At the ML-DFT-r2SCAN level, the Zr11Nb3Ge6B4 (3 0 1) surface [P4/mbm] shows a work function of 3.8 eV.
At the ML-DFT-r2SCAN level, the PuCoSi2 (1 1 0) surface [P2_1/m] shows a work function of 3.6 eV.
According to ML-r2SCAN+rVV10, the (11-20) surface of Sc3Se4 [R3m] has a work function of 4.1 eV.
According to ML-DFT-r2SCAN, the (100) surface of Ru7PtB16 [Imm2] has a work function of 5.1 eV.
According to ML-DFT-r2SCAN, the V2Ag6C (2 0 1) surface [P-42_1m] has a work function of 4.3 eV.
According to ML-r2SCAN+rVV10, the CaInAs (1 0 1) surface [P4/nmm] has a work function of 3.7 eV.
According to ML-DFT-r2SCAN, the Sc10Al2Ga9Fe12 (12-30) surface [P-6] has a work function of 3.8 eV.
According to ML-r2SCAN+rVV10, the Ba2AgSn (0 0 1) surface [P2_1/m] has a work function of 2.0 eV.
At the ML-DFT-r2SCAN level, the MnPdMg (1 1 1) surface [P4/mmm] shows a work function of 4.0 eV.
At the ML-DFT-r2SCAN level, the (0001) surface of MnCo2Ge2 [P-3m1] shows a work function of 4.8 eV.
At the ML-DFT-r2SCAN level, the Mo2TcSi (1 0 1) surface [P4_2/mmc] shows a work function of 4.4 eV.
According to ML-r2SCAN+rVV10, the (103) surface of SnW4O12 [I4/mmm] has a work function of 4.8 eV.
According to ML-r2SCAN+rVV10, the LaCo3Ga4 (0 0 1) surface [P4/mmm] has a work function of 2.5 eV.
According to ML-DFT-r2SCAN, the Sc5Rh2In4 (1 3 0) surface [Pbam] has a work function of 3.8 eV.
According to ML-DFT-r2SCAN, the (0001) surface of Ta2CH [R-3m] has a work function of 4.6 eV.
At the ML-DFT-r2SCAN level, the PdSn3 (1 0 -1) surface [P1] shows a work function of 4.3 eV.